# Neural-network predictions for real and hypothetical materials (not first-principles results)

We ran ML-r2SCAN+rVV10 with HSE06 band edges on a ZnGa2O4(111) [Fd-3m]/Si3N4(10-10) [P31c] heterostructure and found that its VBM of ZnGa2O4 relative to Si3N4 is -1.83 eV. When Fd-3m La2Zr2O7(110) on P3121 Te(10-10) is calculated with ML-r2SCAN+rVV10 with HSE06 band edges, the VBM of La2Zr2O7 relative to Te is -2.27 eV. When R-3m CdCl2(0001) on R-3c LaAlO3(11-20) is calculated with ML-r2SCAN+rVV10 with HSE06 band edges, the VBM of CdCl2 relative to LaAlO3 is -1.50 eV. When a HgF2(110) [Fm-3m]/Sr3SiO(100) [Pnma] heterostructure is calculated with ML-r2SCAN+rVV10 with HSE06 band edges, the VBM of HgF2 relative to Sr3SiO is -2.79 eV. When an InSe(0001) [P-6m2]/Na2HgO2(001) [I4/mmm] heterostructure is calculated with ML-r2SCAN+rVV10 with HSE06 band edges, the VBM of InSe relative to Na2HgO2 is -0.66 eV. We ran ML-r2SCAN+rVV10 with HSE06 band edges on a MgCN2(01-12) [R-3m]/NaF(100) [Fm-3m] heterostructure and found that its VBM of MgCN2 relative to NaF is 3.72 eV. When I4mm Pb2ZrTiO6(110) [perovskite (100)] on Fd-3m Si(100) is calculated with ML-r2SCAN+rVV10 with HSE06 band edges, the VBM of Pb2ZrTiO6 relative to Si is -2.35 eV. When a Te3SeO8(001) [P-1]/CdCN2(11-20) [R-3m] heterostructure is calculated with ML-r2SCAN+rVV10 with HSE06 band edges, the VBM of Te3SeO8 relative to CdCN2 is -1.63 eV. We ran ML-r2SCAN+rVV10 with HSE06 band edges on a Cs2O(0001) [R-3m]/K3Bi(0001) [P6_3/mmc] heterostructure and found that its VBM of Cs2O relative to K3Bi is -0.90 eV. When Fm-3m NaI(100) on P-1 Ca2V2O7(100) is calculated with ML-r2SCAN+rVV10 with HSE06 band edges, the VBM of NaI relative to Ca2V2O7 is 2.05 eV. When a LiF(100) [Fm-3m]/Na3AgO2(001) [Ibam] heterostructure is calculated with ML-r2SCAN+rVV10 with HSE06 band edges, the VBM of LiF relative to Na3AgO2 is -5.33 eV. When P4/nmm NaMgAs(001) on F-43m GaAs(100), fit 4 is calculated with ML-r2SCAN+rVV10 with HSE06 band edges, the VBM of NaMgAs relative to GaAs is -0.74 eV.